# Surrogate-model predictions for real and hypothetical materials (not simulated directly)

Task: estimate the ML-DFT (r2SCAN) result for LaTi4Mn3Se10S2 (P4/mbm).
Answer: resistivity at 300 K 171 μΩ cm

Q: What does ML-DFT (r2SCAN) give for the a-SiO2/a-HfO2 heterostructure with a ternary oxide interlayer of 75 cation% V and 25 cation% Y (remark: a learned potential made the glass; this method failed a lab check; the HfO2 is largely crystalline)?
A: The threshold shift is -0.22 V.